Estimates, from a fitted model

For each compound: ML-estimated linear thermal expansion coefficient [ppm/K]; ML-estimated melting point T_m [K]; ML-estimated heat of formation [eV/atom]
Cd2Si | 16.2 850 0.02
KGaGeO4 | 12.3 1400 -2.18
Ru0.95Au0.05 | 7.1 2300 0.05
Cr2Co3 | 11.5 1500 0.02
Ca2MnS4 | 14.0 1400 -1.64
Sr2Gd2Ta4Co4O21 | 7.7 2000 -2.77
In2Tc2O7 | 7.6 1800 -1.76
Ho0.3Y0.7 | 9.7 1600 -0.07
Ti2Ga2O7 | 6.3 1600 -2.76
Co2SC | 11.0 1200 -0.12
Hf2S0.9O0.1Bi | 10.4 1900 -1.06
LaGa13 | 17.9 710 -0.21
tetragonal AgCdSb (I-4c2) | 21.9 820 -0.06
Co2N0.65C0.2565Mg0.0135 | 12.8 1300 0.03
BiCu6.22Mn0.78O12 | 9.0 1100 -0.88
AlCrCoAu | 12.5 1400 -0.21
Ce6ScSe3N7 | 9.9 2000 -1.93
MnB12 | 7.5 2000 -0.14
LaCuAs2 (P4/nmm) | 14.8 1500 -0.93
Zr0.79Sc0.21Al3 | 13.6 1700 -0.50
Nb2In0.22Sn0.78C | 8.5 2100 -0.49
Gd3AuO8 | 10.3 1800 -2.49
Mn2Rh3Ni3 | 11.3 1700 -0.18
cubic Fe0.9Cu0.1 (Fm-3m) | 11.5 1600 0.04
PAgN2 | 6.8 1300 -0.23
Al2Si2O7 | 3.8 1800 -3.27
Zn3Al2(TiO4)3 | 8.5 1800 -2.90
SBr4 | 38.3 310 -0.13
Ba2Mg3Si3Se3O20 | 9.9 1300 -2.41
NaAu3 | 21.6 1100 -0.26
YBe13 | 8.9 1900 -0.18
LiYPd4 | 13.6 1600 -0.65